Estimated by a model fitted to DFT

ML-DFT-HSE06 predicts that In on Ge's site next to interstitial H in rutile GeO2 (space group P42/mnm) (remark: shallow levels aren't counted) has a transition level above valence band (+1/0) of 0.04 eV.